Formula  Functional  Remark  CBO (second layer − the first layer) [eV]
In0.5625Al0.0625Ga0.375As/Al0.5Ga0.5As0.125Sb0.875 on InP(001)  ML-HSE06 with spin–orbit coupling  this method failed a lab check  0.91
GaAs1−xSbx (x = 0.75)/In0.25Al0.625Ga0.125As0.375Sb0.625 heterojunction on a (001) InP substrate  ML-HSE06 with spin–orbit coupling  this method failed a lab check  0.32